Neural-network predictions for materials that may not exist (not calculations)

According to ML-r2SCAN, Ca₂LaTaN₄ (space group Pmn2₁) has a static permittivity of 12.9.

According to ML-r²SCAN+U, CuSc₃O₅ (space group P1̄) has a mean linear thermal expansion at 300 K of 6.2 ppm/K.

According to ML-r2SCAN, crystalline W₃Pt/a-ZrO₂ (remark: a learned potential made the glass; this method failed a lab check) has an effective work function of 4.16 eV.

At the ML-r²SCAN with HSE06 band edges level, a ZrCu₅ contact to GaP (001) (remark: this method failed a lab check) shows an electron barrier of 0.98 eV.

At the ML-r2SCAN level, TmBiO₃ (space group P6₃cm) shows an energy of formation of -2.58 eV/atom.

According to ML-r2SCAN, amorphous La68Al24Ta8 oxide (remark: a learned potential made the glass) has a static dielectric constant of 21.9.

At the ML-r2SCAN level, CsSnBi (space group P4̄m2) shows a static permittivity of 16.0.

At the ML-r2SCAN level, the (111) surface of CuY₂Te₄ (space group Fd3̄m) shows a work function of 4.57 eV.